Task: estimate the ML-RPBE result for a (001)-oriented surface of Ga₁₆Co₃La₄ (P4/mmm, tetragonal).
Answer: DFT (RPBE) adsorption energy for O* -1.1 eV

Q: What does ML-r2SCAN+rVV10 give for Ag8Ge4BiAs3S16 (R3)?
A: The predicted energy band gap is 1.3 eV.

Task: estimate the ML-r²SCAN result for La2Zn3In (Fmmm).
Answer: predicted energy band gap 0.0 eV

Q: What does ML-r²SCAN give for the neutral point defect V_Pt in Pt₂Pr₂O₇ (P2₁/c, monoclinic) (platinum chemical potential at its upper limit)?
A: The ΔEf is 4.1 eV.